Estimates, from a fitted model

Columns: ML-estimated formation energy [eV per atom]; ML-estimated T_m [kelvins]; ML-estimated Debye temperature [K]; ML-estimated atomic volume [Å³]
NiH8SBr8: -0.51 370 165 19.2
Ta3HfLiBaO11: -3.21 1900 389 13.0
Tb2NdO2 (terbium neodymium oxide): -2.50 2100 272 20
Ta0.4Mo0.6B1.92 (tantalum molybdenum boride): -0.50 2700 685 8.7
Ti1.007Se0.01Te1.99: -0.77 1400 195 27
Eu2S3: -2.18 1800 264 22
Y0.2Fe0.8N0.91 (yttrium iron nitride): -0.56 1700 504 10.7
Ce-In compound CeIn: -0.58 1500 179 30
BrHoS: -2.30 1600 188 29
SbI5: -0.17 420 98.6 44
NbC0.9418Ti0.0192: -0.73 3700 780 11.1
ScH7I4N2: -0.71 600 163 19.8
Y2HfTl2Te6 (yttrium hafnium thallium telluride): -1.11 1400 161 33
La0.88Y0.12H3 (lanthanum yttrium hydride): -0.61 1300 403 11.0
Na3Hf9AlN14 (sodium hafnium aluminum nitride): -1.66 2400 436 12.3
MnCl2O6: -0.40 400 242 15.4